Estimates for ideal, clean interfaces

Calculations on the cubic ZrN(100)/β′-TaRu(111) interface with estimated r2SCAN+rVV10 yield an interface separation energy of 3.04 J m⁻².
Calculations on the tetragonal La2Pd2O5(100)/fluorite CaF2(111) interface with estimated r2SCAN+rVV10 yield an interface separation energy of 0.68 J m⁻².
Calculations on the trigonal CaMg2N2(0001)/cubic BP(111)B interface with estimated r2SCAN+rVV10 yield an interface separation energy of 2.73 J m⁻².
With estimated r2SCAN+rVV10, we obtain for P6/mmm NbB2(10-11) on P42/mnm RuO2(100) an interface separation energy of 3.2 J m⁻².